Calculated results with some random noise added

Crystal, Symmetry, Case, Method, Remark, Result
polar orthorhombic HfO₂, Pca2₁, F_O-Sr_Hf, approximate hybrid DFT (HSE06), the host may rearrange around F_O–Sr_Hf(+2); the host may rearrange around Sr_Hf(+2), association energy (> 0 is attractive) for Fermi level at the host's own trapped hole's level -0.04 eV
wurtzite ZnO, P63mc, Cl on O's site next to S on O's site, approximate hybrid DFT (HSE06), -, association energy (> 0 is attractive) for Cl_O (q = +1) + S_O (q = 0) ⇌ (Cl_O-S_O) (q = +1) 0.06 eV
beta-Ga2O3, C2/m, Sn on Ga's site next to Zn on Ga's site, approximate hybrid DFT (HSE06), -, association energy (> 0 is attractive) for Sn_Ga (q = +1) + Zn_Ga (q = +1) ⇌ (Sn_Ga-Zn_Ga) (q = +2) -0.57 eV
GaN, -, O_N-V_N, approximate hybrid DFT (HSE06), -, association energy (> 0 is attractive) for O_N (q = +1) + V_N (q = +1) ⇌ (O_N-V_N) (q = +2) -0.36 eV
α-Al2O3, R-3c, Ga on Al's site next to Ti on Al's site, approximate hybrid DFT (HSE06), -, association energy (> 0 is attractive) for Ga_Al (q = 0) + Ti_Al (q = 0) ⇌ (Ga_Al-Ti_Al) (q = 0) -0.33 eV
zinc-blende SiC, -, N_C-Hᵢ, approximate hybrid DFT (HSE06), -, association energy (> 0 is attractive) for neutral pair from neutral constituents 1.54 eV
Si, -, Al_Si-B_Si, approximate hybrid DFT (HSE06), Al_Si–B_Si(0) may not be converged, association energy (> 0 is attractive) for EF at the VBM 0.76 eV
ZnGaInO₄, P2/m, "Sn_In-V_Ga, alloy in an ordered configuration", approximate hybrid DFT (HSE06), the host may rearrange around v_Ga(0); v_Ga can rearrange into a lower defect, association energy (> 0 is attractive) for neutral pair from neutral constituents 1.55 eV
α-quartz SiO2, P3221, interstitial F next to interstitial H, approximate hybrid DFT (HSE06), F_i can rearrange into a lower defect, association energy (> 0 is attractive) for Fᵢ (q = -1) + Hᵢ (q = +1) ⇌ (Fᵢ-Hᵢ) (q = 0) 2.34 eV
hexagonal BN, -, C_B-V_N, approximate hybrid DFT (HSE06), C_B–v_N can rearrange into a lower defect, association energy (> 0 is attractive) for C_B (q = -1) + V_N (q = -1) ⇌ (C_B-V_N) (q = -2) 3.91 eV